Surrogate-model predictions for known or invented materials.

ML-r2SCAN+U run on CaIn₂O₄ (calcium indate) (Pbam) finished: electron band mass = 0.28 m_e
ML-r2SCAN+rVV10 run on K3Ag3CdCl8 (R-3m) finished: electron band mass = 0.46 m_e
ML-DFT-r2SCAN run on CsOCN (cesium cyanate) (P1) finished: effective mass (holes) = 11.4 m_e
ML-DFT-HSE06 run on Au3 Hf2 K1 O6 (C2/m), O_K (remark: further charges may be stable) finished: (0/-) thermodynamic transition level above the valence band edge = 0.48 eV
ML-r2SCAN+D3 run on Ge-Sb-Se-Si glass (32 at.% Sb, 21 at.% Se and 11 at.% Si, balance Ge) (remark: a learned potential made the glass) finished: formation energy per atom (ΔE_f) = 0.00 eV/atom
ML-DFT-r2SCAN run on In10 O2 Si5 Te3 (P2₁) finished: κ_L (avg., isotopically pure, 300 K, r2SCAN-BTE) = 2.33 W/(m·K)
ML-r2SCAN+D3 run on Se-Si-Ge-As glass (26 at.% Si, 17 at.% Ge and 13 at.% As, balance Se) (remark: a learned potential made the glass) finished: estimated electronic gap not counting tail states = 1.67 eV
ML-r2SCAN+rVV10 run on AlHfON glass (33.5 at.% Al, 9.4 at.% Hf, 33.1 at.% O and 24 at.% N) (remark: a learned potential made the glass) finished: formation energy per atom (E_form) = -2.48 eV/atom
ML-DFT-r2SCAN run on O12 Pr4 Zr3 (P1) (remark: without LO-TO splitting) finished: highest optical phonon frequency at Γ = 697 cm^-1
ML-r2SCAN+rVV10 run on platinum(111)/1L-h-BN contact finished: unrelaxed work of separation W_sep = 0.49 J m-2
ML-r2SCAN+rVV10 run on Cl1 Cr1 Ga7 I7 O8 (Cc) finished: estimated band-gap energy = 1.48 eV
ML-r2SCAN with HSE06's shift run on amorphous Ge40Te48Se12 (remark: a learned potential made the glass; this method failed a lab check) finished: estimated E_Tauc = 0.49 eV